| formula | symmetry | case | theory | remark | result |
|---|---|---|---|---|---|
| GaP(110) on a KZnF3(100) substrate, lattice match 3 | - | - | ML-r2SCAN+rVV10 with HSE06 band edges | - | ΔEv (GaP relative to KZnF3) 2.79 eV |
| Mo(110) on an YTaO4(010) substrate | - | - | ML-r2SCAN+rVV10 | this method failed a lab check | work of interfacial separation per unit area 1.37 J m-2 |
| CsNaO | P4/nmm | - | ML-DFT-r2SCAN | - | bulk modulus B0 31.0 GPa |
| Hf9ZrSnO25 (hafnium zirconium tin oxide) | P-1 | interstitial hydrogen atom | ML-DFT-HSE06 | further charges may be stable | charge-state transition level (0/-) referenced to the VBM 2.89 eV |
| CdZnTe2(001) with a Cr3Ge overlayer | - | - | ML-r2SCAN with HSE06 band edges | this method failed a lab check | Schottky barrier to the conduction band 0.80 eV |
| YAgSb2 (yttrium silver antimonide) | P4/nmm | (102) slab | ML-DFT-PBEsol | - | vacuum work function 4.21 eV |
| SrYZnGa2 intermetallic | P1 | - | ML-DFT-r2SCAN | - | enthalpy of formation -0.54 eV per atom |
| KV2GaO7 (potassium vanadium gallium oxide) | P31m | - | ML-DFT-PBEsol | - | bulk modulus B0 56 GPa |
| Cu3NiPt2F12 (copper nickel platinum fluoride) | P42/mnm | - | ML-r2SCAN+U+rVV10 | - | predicted bandgap 0.00 eV |
| LaHBr2 | R3m | - | ML-r2SCAN+rVV10 | - | CBM effective mass 3.2 m_e |
| CsCl-type HfRh (110) | - | - | ML-RPBE | - | E_ads(H) from RPBE -0.47 eV |
| SiO2(101) [P41212] on a Sb2Se3(101) substrate | - | - | ML-r2SCAN+rVV10 | this method failed a lab check | interface separation energy 1.19 J m-2 |
| BaLu2Ag3P3S10 | Pnma | - | ML-DFT-r2SCAN | - | bulk modulus B0 41.9 GPa |
| cubic Cr3B7O13Br | - | - | ML-r2SCANh | - | predicted bandgap 3.46 eV |
| SrScRhO4 (strontium scandium rhodium oxide) | Pnma | - | ML-DFT-r2SCAN | without LO-TO splitting | maximum zone-center phonon frequency (no LO-TO splitting) 674 cm⁻¹ |
| Ti3InN(100)/BaMg2P2(10-11) | - | - | ML-r2SCAN+rVV10 with HSE06 band edges | this method failed a lab check | Schottky barrier to the conduction band 0.10 eV |